Estimates for ideal, clean interfaces

ML-estimated r²SCAN+rVV10 gives I-42m V3S (110) with a Pnma PdSi (011) overlayer a work of separation of 2.74 J/m2. ML-estimated r²SCAN+rVV10 predicts that R-3 Mo3Te4(11-20) on P63/mmc MoSe2(0001) (remark: this method failed a lab check: work of separation) has a work of separation of 0.22 J/m2. ML-estimated r²SCAN+rVV10 predicts that Fm-3m Cs2PbCl6 (100) with a Cmcm ZrSi2 (001) overlayer (remark: this method failed a lab check: work of separation) has a work of separation of 0.46 J/m2. ML-estimated r²SCAN+rVV10 predicts that R-3 MgTiO3 (01-12) with a Pm-3m Ba3SnO (110) overlayer (remark: this method failed a lab check: work of separation) has a work of separation of 0.86 J/m2.